formula; theory; result
Al₀.₅Ga₀.₅As₀.₅P₀.₅/gallium arsenide interface on a (001) In₀.₁₈₇₅Al₀.₈₁₂₅P substrate; ML-HSE06 with spin–orbit coupling; estimated band gap of GaAs 1.40 eV
Ge₀.₄₆₈₇₅Si₀.₅₃₁₂₅/Ge₀.₇₅Si₀.₂₅ interface on a (110) Si₀.₇₅Ge₀.₂₅ substrate; ML-HSE06 with spin–orbit coupling; estimated band gap of Si₀.₂₅Ge₀.₇₅ 0.65 eV
indium arsenide/Al₀.₇₅In₀.₂₅Sb interface on a (001) GaSb substrate; ML-HSE06 with spin–orbit coupling; estimated band gap of In₀.₂₅Al₀.₇₅Sb 1.26 eV
cadmium sulfide/aluminum antimonide interface on a (001) GaAs substrate; ML-HSE06 with spin–orbit coupling; estimated band gap of AlSb 0.76 eV
In₀.₃₇₅Al₀.₆₂₅As₀.₅Sb₀.₅/InP₀.₃₇₅As₀.₆₂₅ interface on a (110) InP substrate; ML-HSE06 with spin–orbit coupling; estimated band gap of InAs₀.₆₂₅P₀.₃₇₅ 0.73 eV
Ga₀.₆₂₅Al₀.₃₇₅Sb/gallium antimonide interface on a (001) InP substrate; ML-HSE06 with spin–orbit coupling; estimated band gap of GaSb 0.67 eV
Al₀.₂₅In₀.₇₅P/germanium interface on a (001) Si₀.₉₀₆₂₅Ge₀.₀₉₃₇₅ substrate; ML-HSE06 with spin–orbit coupling; estimated band gap of Ge 0.567 eV
Al₀.₆₂₅In₀.₃₇₅N/Al₀.₈₇₅In₀.₁₂₅N interface on a (101̄0) AlN substrate; ML-HSE06 with spin–orbit coupling; estimated band gap of In₀.₁₂₅Al₀.₈₇₅N 4.32 eV
Sn₀.₀₆₂₅Si₀.₉₃₇₅/Ge₀.₁₈₇₅Si₀.₈₁₂₅ interface on a (001) Si₀.₇₅Ge₀.₂₅ substrate; ML-HSE06 with spin–orbit coupling; estimated band gap of Si₀.₈₁₂₅Ge₀.₁₈₇₅ 1.01 eV
In0.875Al0.0625Ga0.0625As0.9375Sb0.0625/In0.5Ga0.5Sb on InAs(110); ML-HSE06 with spin–orbit coupling; estimated band gap of In₀.₅Ga₀.₅Sb 0.317 eV
Ge₀.₉₃₇₅Si₀.₀₆₂₅/germanium interface on a (001) Ge substrate; ML-HSE06 with spin–orbit coupling; estimated band gap of Ge 0.72 eV
In₀.₂₅Ga₀.₇₅As₀.₂₅Sb₀.₇₅/Cd₀.₁₂₅Mg₀.₈₇₅S₀.₂₅Te₀.₇₅ interface on a (001) GaSb substrate; ML-HSE06 with spin–orbit coupling; estimated band gap of Cd₀.₁₂₅Mg₀.₈₇₅S₀.₂₅Te₀.₇₅ 2.44 eV
Al0.875Ga0.125P0.6875Sb0.3125/Al0.25Ga0.75As0.4375P0.5625 on GaAs(110); ML-HSE06 with spin–orbit coupling; estimated band gap of Al₀.₂₅Ga₀.₇₅As₀.₄₃₇₅P₀.₅₆₂₅ 1.88 eV
Al0.375Ga0.625As/In0.0625Ga0.9375As on InP(001); ML-HSE06 with spin–orbit coupling; estimated band gap of In₀.₀₆₂₅Ga₀.₉₃₇₅As 0.635 eV
Cd₀.₆₈₇₅Hg₀.₃₁₂₅S/Cd₀.₃₁₂₅Mg₀.₆₈₇₅S₀.₀₆₂₅Se₀.₉₃₇₅ interface on a (001) InP substrate; ML-HSE06 with spin–orbit coupling; estimated band gap of Cd₀.₃₁₂₅Mg₀.₆₈₇₅S₀.₀₆₂₅Se₀.₉₃₇₅ 2.71 eV
In₀.₅Al₀.₂₅Ga₀.₂₅Sb/Cd₀.₇₅Hg₀.₂₅Se interface on a (001) ZnTe substrate; ML-HSE06 with spin–orbit coupling; estimated band gap of Hg₀.₂₅Cd₀.₇₅Se 0.89 eV
GaSb₀.₆₈₇₅As₀.₃₁₂₅/Ga₀.₈₁₂₅In₀.₁₈₇₅Sb interface on a (001) In₀.₂₅Al₀.₇₅As substrate; ML-HSE06 with spin–orbit coupling; estimated band gap of In₀.₁₈₇₅Ga₀.₈₁₂₅Sb 0.420 eV
Al0.4375Ga0.5625As0.9375Sb0.0625/GaAs0.8125P0.1875 on GaAs(001); ML-HSE06 with spin–orbit coupling; estimated band gap of GaAs₀.₈₁₂₅P₀.₁₈₇₅ 1.46 eV
gallium antimonide/Ga₀.₅₆₂₅In₀.₄₃₇₅As interface on a (001) GaAs substrate; ML-HSE06 with spin–orbit coupling; estimated band gap of In₀.₄₃₇₅Ga₀.₅₆₂₅As 0.78 eV
GaP₀.₈₇₅As₀.₁₂₅/Al₀.₄₃₇₅Ga₀.₅₆₂₅As₀.₇₅Sb₀.₂₅ interface on a (001) GaAs substrate; ML-HSE06 with spin–orbit coupling; estimated band gap of Al₀.₄₃₇₅Ga₀.₅₆₂₅As₀.₇₅Sb₀.₂₅ 1.45 eV
GaAs/Zn0.5625Cd0.4375S on GaAs(110); ML-HSE06 with spin–orbit coupling; estimated band gap of Zn₀.₅₆₂₅Cd₀.₄₃₇₅S 2.56 eV
silicon/Ge₀.₂₈₁₂₅Si₀.₇₁₈₇₅ interface on a (001) Si₀.₂₅Ge₀.₇₅ substrate; ML-HSE06 with spin–orbit coupling; estimated band gap of Si₀.₇₁₈₇₅Ge₀.₂₈₁₂₅ 0.71 eV
Ga₀.₄₃₇₅Al₀.₅₆₂₅As/Ga₀.₁₈₇₅Al₀.₈₁₂₅As interface on a (001) In₀.₂₅Al₀.₇₅As substrate; ML-HSE06 with spin–orbit coupling; estimated band gap of Al₀.₈₁₂₅Ga₀.₁₈₇₅As 1.79 eV
In₀.₂₅Ga₀.₇₅As₀.₃₇₅P₀.₆₂₅/Ga₀.₄₃₇₅In₀.₅₆₂₅P interface on a (001) InP substrate; ML-HSE06 with spin–orbit coupling; estimated band gap of In₀.₅₆₂₅Ga₀.₄₃₇₅P 1.37 eV